| Crystal | Space group | Functional | Vibrational frequency with the highest IR intensity [cm^-1] |
|---|---|---|---|
| tetragonal Ac2FeAlO6 | P4/mbm | ML-r2SCAN+U and HSE06 | 257 |
| orthorhombic CaZn(AsO4)(ONa) | P2_12_12_1 | ML-r²SCAN | 775 |
| tetragonal Ti2RuPtSi2 | I-42d | ML-r²SCAN | 296 |
| monoclinic BaBiO(BO3) | P2_1/c | ML-r²SCAN | 1254 |